At the ML-r2SCAN+U level, MnS2O8 (No. 12) shows a hole mass of 9 m_e.
According to ML-r²SCAN, LaPd3 deposited on cadmium sulfide (0001) has an interface energy of -0.5 J/m².
At the ML-r2SCAN with HSE06 band edges level, nitinol deposited on diamond(111) (remark: this method failed a lab check) shows an electron barrier of 4.0 eV.
At the ML-r²SCAN level, PbThP2O8 (Cmc21) shows an estimated band gap of 5.0 eV.
According to ML-HSE06, a sulfur vacancy defect in Bi2O2S (No. 164) (remark: further charges may be stable) has a transition level above valence band (+1/0) of 1.7 eV.
At the ML-r2SCAN and HSE06 level, AlSiSe3 (No. 162) shows an electronic permittivity of 6.6.
At the ML model of a learned potential level, amorphous Ge56Mg44 oxide shows a density of 3.5 g/cm³.
According to ML-r²SCAN, Au3InTi5C3 (No. 8) has a phonon-limited resistivity at 300 K of 34 μΩ cm.
At the ML-HSE06 + SOC level, the In0.5625Al0.0625Ga0.375As/Al0.625Ga0.375As0.0625P0.9375 heterojunction, pseudomorphic on Al0.625Ga0.375As(001) (remark: this method failed a lab check) shows an electron barrier from the first layer into the second of 0.3 eV.
At the ML-r²SCAN level, Ti2AlC deposited on N-terminated diamond(100) shows an interface energy of -0.2 J/m².
According to ML-r²SCAN, a neutral palladium vacancy defect in Zn8Pt2Pd (No. 71) (Pd-rich conditions) has a defect formation energy of 1.7 eV.
According to ML-r²SCAN, CuAlDy2 (111) (No. 225) has a work function of 3.0 eV.
According to ML-r2SCAN+rVV10 with HSE06 band edges, the orthorhombic barium titanate (010)/monoclinic Ba3P14(010) heterointerface, coincidence cell 2 has a valence offset (film less substrate) of -2.1 eV.
At the ML-HSE06 level, nitrogen replacing oxygen in HfO2 (No. 14) (remark: further charges may be stable) shows a transition level above valence band (0/-1) of 2.1 eV.
At the ML-r2SCAN+U level, HfSnMnO6 (No. 8) (absolute temperature 300 K) shows an isotopically pure lattice thermal conductivity of 15 W/(m K).
According to ML-PBEsol, Co3V5Y (No. 139) has a phonon-limited resistivity at 300 K of 75 μΩ cm.